| Crystal | Space group | Method | Result |
|---|---|---|---|
| Ba2VO2(AsO4) | P-1, triclinic | ML-r²SCAN | hole mass 14.1 m_e |
| Ti3Ru2OsP3 | Amm2, orthorhombic | ML-r2SCAN+rVV10 | bulk modulus 247 GPa |